Estimates, from a fitted model

Columns: ML-estimated static dielectric constant; ML-estimated thermal conductivity [W/m·K]
TaNdBa2O6: 38.9, 2.0
GeH7Cl3O4: 4.84, 1.4
SrCeSn3O9: 15.3, 3.1
NaZn1.12Sn0.88O4 (#62): 9.8, 3.2
R3 Fe3WO6: 19.6, 2.7
Au2PbF8: 6.0, 0.75
TiMgH6: 15.7, 5.8
Li3CuSbHAgO5: 9.5, 1.1
V4BaRb2O12: 10.1, 1.4
P-6c2 BaZrTi3O9: 27.4, 1.7
Cc NaLaP2H2O8: 8.4, 2.0
PbZr0.28Ti0.72O3: 187, 1.6
BeAlGeO5H: 7.1, 6.5
Ba2YbP0.8Nb0.2Ce0.018O6.04: 18.2, 2.7
Pd2ZnBa2O7: 13.5, 1.8
Sr5P2Sb2O15: 12.6, 1.5
Cs0.92Rb0.08AgO: 8.7, 0.9
SrBrI: 8.9, 0.74
Tm1.84Al0.16O3 (#199): 12.3, 4.9
TeH0.01Cl3.99: 8.7, 0.61
R-3m K2Cr2HgO8: 8.7, 1.4
Al0.9In0.1N: 9.7, 19
Al0.02Gd0.98PS4: 10.7, 1.6
CaSi2N2O8: 5.5, 2.5